Approximate values from a learned model for real and hypothetical materials.

compound & symmetry & method & result \\
\hline
C2H2Cs2N10 & P212121 & ML-r2SCAN & vibrational Helmholtz free energy at 600 K 30 meV atom⁻¹ \\
Nb3Co3Ru2N4 & I4/mcm & ML-r2SCAN & cell volume per atom 11.1 A^3/atom \\
BeGeN2 & P21/c & ML-r2SCAN & total IR intensity 3990 km/mol \\
Mo$_{2}$ScNaO$_{8}$ & I$\bar{4}$, No. 82 & ML-r2SCAN & volumetric mass density 4.51 g/cm^3 \\